# Estimates from a network trained on simulations for possibly hypothetical materials (not first-principles results)

Compound & Space group & System & Functional & Defect formation energy [eV] \\
\hline
dizirconium carbide & P4$_2$/mnm, No. 136 & v$_{\mathrm{C}}^{×}$, carbon-rich environment & ML-r²SCAN & 2.46 \\
FeSc$_2$Te$_4$ & Cmcm, No. 63 & v$_{\mathrm{Te}}^{×}$, tellurium-rich environment & ML-r²SCAN+rVV10 & 2.80 \\
Tl2ZnB2O5 & P1 & point defect V_O×, oxygen chemical potential at its upper limit & ML-r²SCAN & 4.82 \\
CdGaSi & Pnma, No. 62 & v$_{\mathrm{Cd}}^{×}$, cadmium-rich environment & ML-r²SCAN & 0.23 \\
lithium tetracyanoborate & P$\bar{4}$3m, No. 215 & v$_{\mathrm{Li}}^{×}$, lithium-rich environment & ML-r²SCAN & 7.00 \\
Sr$_3$CdTa$_2$O$_9$ & C2, No. 5 & v$_{\mathrm{O}}^{×}$, oxygen-rich environment & ML-r²SCAN & 5.04 \\
B$_3$CrO$_6$ & R$\bar{3}$, No. 148 & v$_{\mathrm{B}}^{×}$, boron-rich environment & ML-r²SCAN & 8.16 \\
Ca$_3$Mg$_2$Zn$_4$Cu$_3$Pd$_6$ & P4mm, No. 99 & v$_{\mathrm{Zn}}^{×}$, zinc-rich environment & ML-r²SCAN & 1.27 \\